Neural-network predictions for real and hypothetical materials (not first-principles results):

When CaAgAsO4 [Pnma] is calculated with ML-r²SCANh, the electronic permittivity is 3.14.

We ran ML-r²SCAN with HSE06 band edges on diamond(001) with a TaRu overlayer (remark: this method failed a lab check) and found that its electron barrier is 4.16 eV.

When interstitial H in InSbS3 [Pnma] (in the growth that favours it most) is calculated with ML-r²SCAN+rVV10 with HSE06 band edges (remark: further charges may be stable), the formation energy with Fermi level in mid gap is 0.73 eV.

When bilayer Mg3Ge2O5(OH)4 is calculated with ML-r²SCAN+rVV10 (remark: this method failed a lab check), the work of separation is 0.348 J/m².

We ran ML-r²SCAN+rVV10 with HSE06 band edges on Pm-3m RbCaF3(100) on Ia-3 AgSbF6(100) and found that its valence offset (film less substrate) is -1.13 eV.

We ran ML-r²SCAN+rVV10 with HSE06 band edges on the interface between Sr(001) and β-gallia-structured Al2O3(100) and found that its electron barrier is 0.96 eV.

We ran ML-r²SCAN+rVV10 on NiV2O6 (101) [C2/m] and found that its surface energy is 0.82 J/m².

When CaAg2F6 (011) [P-1] (from the bulk band edges) is calculated with ML-r²SCAN+rVV10, the ionization potential is 8.04 eV.

When BaPdIn (20-1) [C2/m] is calculated with ML-DFT-r2SCAN, the work function is 2.35 eV.

When AsAl2B2 [P4/mbm] is calculated with ML-DFT-PBEsol, the shear modulus is 59 GPa.

We ran ML-HSE06+SOC on Cd0.3125Mg0.6875Se/ZnS0.5Se0.5 on MgS0.3125Se0.6875(001) (remark: this method failed a lab check) and found that its electron barrier from the first layer into the second is 0.00 eV.

When a vacancy on the O sublattice (VO) in CaP2O6 [P-31m] is calculated with ML-DD-RSH-CAM (remark: further charges may be stable), the transition level above valence band (0/-1) is 8.19 eV.

We ran ML-r²SCAN+rVV10 with HSE06 band edges on a vacancy on the Zn sublattice (VZn) in Hg2ZnTe3 [Cc] (growth conditions giving the lowest defect formation energy) (remark: further charges may be stable) and found that its formation energy with Fermi level in mid gap is 0.79 eV.

We ran ML-HSE06+SOC on In0.375Ga0.625As0.0625Sb0.9375/In0.125Al0.875As0.4375Sb0.5625 on InAs0.9375Sb0.0625(001) (remark: this method failed a lab check) and found that its electron barrier from the first layer into the second is 0.46 eV.

We ran ML-DFT-r2SCAN on Ni2ZrSi2 (100) [P4/mbm] and found that its work function is 4.35 eV.

We ran ML-DFT-r2SCAN on NaTiOF3 [Cmc21] (at T = 300 K) and found that its isotopically pure lattice thermal conductivity is 2.02 W/(m K).